Calculated results with some random noise added

Calculations on N_i diffusion in monoclinic zirconium oxide in P21/c, no. 14 (3+ charge state) with approximate r²SCAN yield a migration barrier (within the (1 0 0) plane) of 1.67 eV.

Calculations on a beryllium substitutional on aluminum neighboring a zinc substitutional on aluminum in aluminium nitride with approximate HSE06 yield a binding energy (positive if they attract) (Fermi level at the valence band's top) of 0.3 eV.

With approximate HSE06, we obtain for a germanium substitutional on gallium neighboring a tin substitutional on gallium in beta-gallia (remark: at or just beyond a band edge in HSE06) a transition level above valence band (+2/0) of 4.35 eV.

With approximate HSE06, we obtain for Sc on Si's site next to interstitial C in 4H-SiC in P63mc a transition level above valence band (-1/-2) of 2.38 eV.

With approximate HSE06, we obtain for an indium substitutional on tin neighboring an indium substitutional on tin in α-stannous oxide in P4/nmm, no. 129 a binding energy (positive if they attract) (In_Sn(-1) + In_Sn(-1) + h⁺ → In_Sn–In_Sn(-1)) of 0.06 eV.

With approximate HSE06, we obtain for a carbon substitutional on oxygen neighboring an interstitial hydrogen atom in hafnium dioxide in Pca21, no. 29 (remark: the host may rearrange around C_O–H_i(+7); C_O–H_i(+7) may not be converged; the host may rearrange around C_O(+6); C_O(+6) may not be converged) a binding energy (positive if they attract) (C_O(+6) + H_i(+1) → C_O–H_i(+7)) of -1.58 eV.

Calculations on antisite arsenic on the gallium sublattice neighboring a selenium substitutional on arsenic in gallium(III) arsenide with approximate HSE06 yield a binding energy (positive if they attract) (between neutral defects) of 0.49 eV.

Calculations on a silicon substitutional on hafnium neighboring a hafnium monovacancy in ordered Hf0.5Zr0.5O2 in Pc, no. 7 (alloy with ordered site occupancy) with approximate HSE06 (remark: Si_Hf–v_Hf(+1) can rearrange into a lower defect; the host may rearrange around Si_Hf–v_Hf(+1); a lower state of Si_Hf–v_Hf(+1) may be missing; the host may rearrange around Si_Hf–v_Hf(0)) yield a transition level above valence band (+1/0) of 1.02 eV.

Calculations on a calcium substitutional on aluminum neighboring a zirconium substitutional on aluminum in corundum (aluminium oxide) with approximate HSE06 yield a transition level above valence band (-1/-2) of 8.01 eV.

Calculations on an interstitial fluorine atom neighboring an interstitial fluorine atom in low quartz (silicon dioxide) with approximate HSE06 (remark: the host may rearrange around F_i–F_i(0)) yield a transition level below conduction band (0/-2) of 4.34 eV.

Calculations on Ga migration by the vacancy mechanism in In2O3 in Ia-3 (bixbyite, on In's site, paired with a vacancy of In, charge -3) with approximate HSE06 yield a migration barrier (in all three dimensions) of 2.17 eV.

Calculations on a gallium substitutional on tin neighboring a tantalum substitutional on tin in rutile stannic oxide in P42/mnm, no. 136 with approximate HSE06 yield a binding energy (positive if they attract) (Ga_Sn(-1) + Ta_Sn(+1) → Ga_Sn–Ta_Sn(0)) of 0.69 eV.